Estimates, from a fitted model

# ML-estimated formation enthalpy [eV/atom]; ML-estimated Debye temperature [K]; ML-estimated coefficient of thermal conductivity [W/m·K]; ML-estimated Young modulus [GPa]; ML-estimated highest phonon frequency ω_max [wavenumbers]
RbAuI4 -0.63, 97.8, 0.438, 14.2, 192
Al0.49In0.51N -0.82, 553, 27.1, 220, 744
La2Sr3H8O8 -2.16, 340, 2.44, 69, 3105
Gd3O4 -3.76, 356, 3.31, 149, 551
palladium(IV) chloride (PdCl4) (Fdd2, No. 43) -0.40, 168, 2.98, 21.0, 427
MoFeS4 -0.60, 283, 5.3, 62, 483
Sr3As3PCl12 -1.64, 190, 0.63, 24.1, 445
Fe3V2O8 -2.02, 494, 4.21, 150, 779